Rough figures, taken from calculations and perturbed at random

## cubic In$_{2}$O$_{3}$, $\mathrm{Zn_{In}}$–$\mathrm{Al_{In}}$ complex
approximate HSE06 results
association energy (isolated defects minus complex) for neutral defects: -0.12 eV

## ZnGaInO$_{4}$ [P2/m], $\mathrm{H_{i}}$–$\mathrm{Al_{Ga}}$ complex, an ordered alloy
approximate HSE06 results
association energy (isolated defects minus complex) for ($\mathrm{Al_{Ga}}$-$\mathrm{H_{i}}$)$^{+1}$ formed from $\mathrm{Al_{Ga}}^{0}$ + $\mathrm{H_{i}}^{+1}$: -0.14 eV

## β-Si$_{3}$N$_{4}$ [P6$_{3}$/m], diffusion of interstitial arsenic, +1 charge state
approximate r2SCAN results
migration barrier height along [0 0 1]: 0.38 eV

## rutile GeO$_{2}$ [P4$_{2}$/mnm], diffusion of interstitial helium, neutral
approximate r2SCAN results
migration barrier height along [0 0 1]: 0.21 eV

## cassiterite (SnO$_{2}$), $\mathrm{N_{O}}$–$\mathrm{F_{O}}$ complex
approximate HSE06 results
(0/+1) donor level above the valence band: 1.68 eV

## Si, $\mathrm{In_{Si}}$–$\mathrm{Au_{Si}}$ complex
approximate HSE06 results
association energy (isolated defects minus complex) for Fermi level at the conduction band minimum: 0.79 eV

## monoclinic Ga$_{2}$O$_{3}$, $\mathrm{Ge_{Ga}}$–$\mathrm{Ge_{Ga}}$ complex
approximate HSE06 results
association energy (isolated defects minus complex) for Fermi level at the conduction band minimum: -0.32 eV

## alpha-Al$_{2}$O$_{3}$, $\mathrm{Y_{Al}}$–$\mathrm{C_{O}}$ complex
approximate HSE06 results
association energy (isolated defects minus complex) for neutral defects: 0.36 eV